# ML estimates for materials that may not exist (not first-principles results)

At the ML-r²SCAN+rVV10 with HSE06 band edges level, the trigonal Ge2Sb2Te5(0001)/tetragonal Ga2AsP(100) [zincblende (110)] heterojunction shows a VBO (Ge2Sb2Te5 − Ga2AsP) of 0.25 eV.

At the ML-r²SCAN+rVV10 level, triclinic C24H12Lu2N4S4 in No. 2 shows an effective mass of holes of 4.6 mₑ.

At the ML-r²SCAN+rVV10 level, monolayer WSi2N4 on TaN(100) shows an unrelaxed W_sep of 0.76 J m⁻².

At the ML-r²SCAN+rVV10 with HSE06 band edges level, a RuAl(110)/Nb2O5(111) (B-type pentoxide structure) stack shows a φ_Bn of 0.55 eV.

At the ML-HSE06 level, rhombohedral ScZn6Fe25MoO46 in No. 146 shows an electronic dielectric constant of 5.42.

At the ML-r²SCAN+rVV10 level, tetragonal intermetallic Er4BiAu3 in No. 123 shows a B_0 of 88 GPa.

According to ML-r²SCAN, Sc17V18N36 in I-4m2 has a modulus of rigidity (G) of 181 GPa.

According to ML-r²SCAN+rVV10, glassy Se-Ge-S (24 at.% Ge and 5 at.% S, balance Se) (remark: a learned potential made the glass) has a dens. of 4.04 g/cc.

According to ML-r²SCAN+rVV10 with HSE06 band edges, Y vacancy in In3YTe4 in P-43m (remark: further charges may be stable) has a (0/-) defect level above the top of the valence band of 0.06 eV.

At the ML-r²SCAN with HSE06's shift level, amorphous Si90Zr10 oxynitride with 79% N (remark: a learned potential made the glass; this method failed a lab check) shows a predicted E_g (Tauc) of 3.63 eV.

At the ML-r²SCAN level, glassy magnesium silicon titanium oxide (Si/(Mg+Si+Ti) = 0.41, Ti/(Mg+Si+Ti) = 0.15) (remark: a learned potential made the glass) shows a ΔE_f of -2.97 eV atom⁻¹.

According to ML-r²SCAN+rVV10 with HSE06 band edges, Sn(100) on NaTaO3(001) (orthorhombic perovskite structure) has a φ_Bn of 0.07 eV.

At the ML-r²SCAN+rVV10 level, the (0 6 1) face of orthorhombic yttrium gallium telluride (YGaTe3) in No. 36 shows a surface energy of 0.37 J m⁻².

At the ML-r²SCAN with HSE06's shift level, glassy silicon barium zirconium aluminum oxide (Ba/(Si+Ba+Zr+Al) = 0.37, Zr/(Si+Ba+Zr+Al) = 0.12, Al/(Si+Ba+Zr+Al) = 0.04) (remark: a learned potential made the glass; this method failed a lab check) shows a predicted E_g (Tauc) of 5.79 eV.

According to ML-r²SCAN, a film of Os3Ni on amorphous ZrO2, with 2 O/nm² at the interface (remark: a learned potential made the glass) has a rigid work of separation of 2.29 J m⁻².

According to ML-r²SCAN+rVV10, the (100) surface of KSiAsTe in P21/c has a valence band maximum below the vacuum level of 4.01 eV.

According to ML-r²SCAN, cubic intermetallic Co3Ni in No. 221 has a Drude plasma frequency of 7.26 eV.

According to ML-r²SCAN+rVV10, Mg2AuTe2F2 in P-4m2 (remark: without LO-TO splitting) has a highest phonon wavenumber at q = 0 (without LO–TO splitting) of 349 cm^-1.

According to ML-HSE06, a vacant lutetium site (VLu) in trigonal sodium lutetium antimonide (Na3LuSb2) in No. 164 (remark: further charges may be stable) has a (0/-) defect level above the top of the valence band of 0.00 eV.

According to ML-r²SCAN, tetragonal La2Y4Si2BiC in No. 123 has a predicted band gap of 0.00 eV.

According to ML-r²SCAN, monoclinic intermetallic MgCd2Fe6Au5 in No. 6 has a Drude plasma frequency of 4.91 eV.

According to an ML model of the study of adsorption in HSE06+D4 (starting from r²SCAN's structures), orthorhombic Ni3S2C (0 1 0) in No. 65 has a CO adsorption energy (HSE06+D4) of -0.91 eV.

According to ML-r²SCAN+rVV10, glassy silicon lithium phosphorus hafnium oxide (Li/(Si+Li+P+Hf) = 0.15, P/(Si+Li+P+Hf) = 0.08, Hf/(Si+Li+P+Hf) = 0.02) (remark: a learned potential made the glass) has a dens. of 2.39 g/cc.

At the ML-r²SCAN level, orthorhombic lithium calcium zirconium fluoride (LiCaZrF7) in No. 62 (for T = 300 K) shows an isotopically pure κ_ph of 1.96 W/(m K).